# ML estimates

With ML-HSE06, we obtain for Sr₂BaI₆ (strontium barium iodide) in #136 an enthalpy of formation of -1.91 eV per atom.
Calculations on C₂H₈Br₂Si₂ in #61 with ML-r²SCAN+rVV10 yield a hole mass of 4.2 m0.
Calculations on the Ba-Ni-In compound Ba₆NiIn₂ in #14 with ML-PBEsol yield a predicted bandgap of 0.00 eV.
Calculations on a crystalline PtTa electrode on a-HfSiO₄ with ML-r2SCAN (remark: a learned potential made the glass) yield an unrelaxed work of separation of 2.26 J/m².
Calculations on the ZrPt₃/AlN(0001) interface with ML-r²SCAN with HSE06 band edges (remark: this method failed a lab check) yield a Schottky barrier Φn of 3.12 eV.
Calculations on Cs₂TlRhF₆ (cesium thallium rhodium fluoride) in #225 with ML-HSE06 yield a predicted bandgap of 4.17 eV.
Calculations on Ba₃Y₂Se₆ (barium yttrium selenide) in #12 with ML-r²SCAN+rVV10 yield an electron band mass of 0.50 m0.
With ML-r²SCAN+rVV10, we obtain for a-In₀.₇Sn₀.₂₃Mg₀.₀₇O₁.₅₈ (remark: a learned potential made the glass) a density ρ of 6.65 g/cm³.
Calculations on the TaSi₂/CdS(10-10) interface with ML-r2SCAN yield an interfacial energy γ of 1.54 J/m².
Calculations on Zn3Ga6Fe15SiNi8 in P1 with ML-r2SCAN yield an electrical resistivity at 300 K of 22.5 μΩ·cm.
With ML-HSE06 + spin-orbit coupling, we obtain for the InP/Cd₀.₁₈₇₅Mg₀.₈₁₂₅Se₀.₈₁₂₅Te₀.₁₈₇₅ interface (substrate: Zn₀.₃₇₅Cd₀.₆₂₅Se(001)) (remark: this method failed a lab check) a VBM of InP relative to Cd₀.₁₈₇₅Mg₀.₈₁₂₅Se₀.₈₁₂₅Te₀.₁₈₇₅ of 0.64 eV.
With ML-r2SCAN, we obtain for a-Sn₀.₅₈Y₀.₂₃Ti₀.₁₉O₁.₈₉ (remark: a learned potential made the glass) a static relative permittivity εr of 17.1.
With ML-r2SCAN, we obtain for MgZnS2 in P-4m2 (at 300 K) a lattice thermal conductivity κl in the absence of isotopic disorder of 19.0 W/m·K.
Calculations on CdCu3Hg2Pt3S12 in P63/mmc with ML-r2SCAN yield a plasma energy ħω_p of 1.43 eV.
Calculations on LaCrSe₃Br₂Cl in #62 with ML-r²SCAN+rVV10 yield an electron band mass of 2.53 m0.
Calculations on the gallium–iridium anti-site defect pair in Y-Ir-Ga compound YIr₂Ga₃ in #63 (charge: 0) with ML-r2SCAN yield an energy cost of swapping two nearby atoms of 1.27 eV.
Calculations on CaTaSbO6 in P-31c with ML-r²SCAN+rVV10 yield an enthalpy of formation of -2.68 eV per atom.
Calculations on In–As–Se glass (15 at.% In, 28 at.% As and 57 at.% Se) with ML-r2SCAN (remark: a learned potential made the glass) yield a static relative permittivity εr of 15.5.
With ML-r²SCAN+rVV10, we obtain for SiH₂₅C₁₀N₁₉ in #9 a hole mass of 16.5 m0.
Calculations on ordered OsGe₀.₅Si₀.₅ (001) in #4 with an ML model of the study of adsorption in HSE06+D4 (starting from r²SCAN's structures) yield an energy of adsorption of hydrogen from D4-corrected HSE06 of -0.75 eV.
With ML-r2SCAN, we obtain for the Y-In-Ti compound Y₂InTi in #123 a modulus of elasticity in shear of 35.6 GPa.
Calculations on Hg vacancy migration in HgSi₂ (mercury silicide) in #96 (ion charge: 2, path: the easiest) with ML-r²SCAN on a learned potential's paths yield a migration energy ΔEm of 0.49 eV.
Calculations on a BaY electrode on a-ZrO₂, interfacial oxygen 4.5 nm⁻² with ML-r2SCAN (remark: a learned potential made the glass; this method failed a lab check) yield a Φm,eff of 3.47 eV.
Calculations on ZrSe₂ monolayer/TaSe₂ with ML-r²SCAN+rVV10 with HSE06 band edges (remark: this method failed a lab check) yield a Schottky barrier Φn of 0.64 eV.